Machine-learning estimates, not calculations

- tetragonal SrTiO3 (I4/mcm), P on O's site next to interstitial Ni: ML-estimated HSE06 binding energy (positive if they attract) (Fermi level at mid-gap) -0.05 eV